Surrogate-model predictions

Compound	Theory	Remark	Result
I4/mmm Y2BiO2(103) on Im-3m Li(110)	estimated r2SCAN+rVV10	-	work of interfacial separation 1.2 J/m²
P-6m2 TaN(10-10) on Pm-3m RuAl(100)	estimated r2SCAN+rVV10	-	work of interfacial separation 4.7 J/m²
Fm-3m PbTe(100) on P63mc AlN(10-10)	estimated r2SCAN+rVV10	-	work of interfacial separation 0.8 J/m²
P63/mmc Ti3Al(0001) on P63/mmc AlTi4N3(0001)	estimated r2SCAN+rVV10	-	work of interfacial separation 4.9 J/m²
Pm-3m SmRh(110) on F-43m BN(100)	estimated r2SCAN+rVV10	this method failed a lab check: work of separation	work of interfacial separation 2.9 J/m²
P4/mmm FePt(001) on I-42m Cu2HgGeS4(110)	estimated r2SCAN+rVV10	this method failed a lab check: work of separation	work of interfacial separation 2.6 J/m²
YSi (010)/Dy (10-11) stack	estimated r2SCAN+rVV10	-	work of interfacial separation 1.7 J/m²
Ni$_3$S$_2$ (10-11)/NbB (010) stack	estimated r2SCAN+rVV10	-	work of interfacial separation 3.5 J/m²
Pd$_7$Se$_4$ (010)/LaSe (100) stack	estimated r2SCAN+rVV10	-	work of interfacial separation 2.3 J/m²
Sn (100)/Cu$_2$HgSiTe$_4$ (103) stack	estimated r2SCAN+rVV10	this method failed a lab check: work of separation	work of interfacial separation 0.7 J/m²
I-42d ZnSiAs2(110) on Cmcm InBr(110)	estimated r2SCAN+rVV10	-	work of interfacial separation 0.5 J/m²
TmOI (001)/cubic ZnS (100) stack	estimated r2SCAN+rVV10	-	work of interfacial separation 0.3 J/m²
R-3m MoB2(10-14) on Fm-3m Cu(100)	estimated r2SCAN+rVV10	-	work of interfacial separation 3.2 J/m²
BaB$_2$Se$_6$ (001)/AlAs (110) stack	estimated r2SCAN+rVV10	-	work of interfacial separation 0.3 J/m²
Sc(0001) on Y-ended YB2(11−21) (aluminium diboride structure)	estimated r2SCAN+rVV10	this method has passed no lab check, and failed one on pairs that react	work of separation (WoS) 2.1 J/m²
Na (110) deposited on pseudobrookite-type Ta$_3$N$_5$ (110)	estimated r2SCAN+rVV10	this method failed its lab check	work of separation (WoS) 1 J/m²
Fm-3m ScSe(100) on I4/mmm NbPd3(001)	estimated r2SCAN+rVV10	-	work of interfacial separation 2.6 J/m²
ZrIr$_3$ (111)/AlPO$_4$ (0001) stack	estimated r2SCAN+rVV10	this method failed a lab check: work of separation	work of interfacial separation 1.8 J/m²
Ru (0001)/Co$_2$MnGa (100) stack	estimated r2SCAN+rVV10	-	work of interfacial separation 5.4 J/m²
Ag$_2$F (01-11)/ScAl$_3$ (110) stack	estimated r2SCAN+rVV10	-	work of interfacial separation 2.7 J/m²
IrP$_3$ (100)/Si$_3$Ge (110) [diamond structure (100)] stack	estimated r2SCAN+rVV10	-	work of interfacial separation 1.8 J/m²
HfSi$_2$ (010)/LaMg$_2$ (110) stack	estimated r2SCAN+rVV10	-	work of interfacial separation 2.5 J/m²
Sc$_5$Ge$_3$ (0001)/MgTiO$_3$ (0001) stack	estimated r2SCAN+rVV10	this method failed a lab check: work of separation	work of interfacial separation 2 J/m²
Fd-3m Bi2Ir2O7(110) on P2/c ScNbO4(110)	estimated r2SCAN+rVV10	this method failed a lab check: work of separation	work of interfacial separation 2.5 J/m²
Ba$_3$SiO$_5$ (112)/RbNdO$_2$ (0001) stack	estimated r2SCAN+rVV10	-	work of interfacial separation 0.8 J/m²
Y$_3$Ge$_5$ (001)/Mg$_3$NF$_3$ (100) stack	estimated r2SCAN+rVV10	this method failed a lab check: work of separation	work of interfacial separation 1.1 J/m²
HfTe$_2$ (0001)/PdGa (100) stack	estimated r2SCAN+rVV10	-	work of interfacial separation 0.8 J/m²
I4/mmm Pt2Si(112) on Pm-3m VTc(110)	estimated r2SCAN+rVV10	-	work of interfacial separation 4.1 J/m²
TaIrTe$_4$ (001)/Sr$_3$GaN$_3$ (0001) stack	estimated r2SCAN+rVV10	this method failed a lab check: work of separation	work of interfacial separation 0.5 J/m²
PtSi (011)/NbAs (001) stack	estimated r2SCAN+rVV10	-	work of interfacial separation 3.8 J/m²
R-3c AlF3(10-14) on Fm-3m K2Se(110)	estimated r2SCAN+rVV10	-	work of interfacial separation 0.7 J/m²
IrSi (101)/AuSn (10-10) stack	estimated r2SCAN+rVV10	-	work of interfacial separation 2 J/m²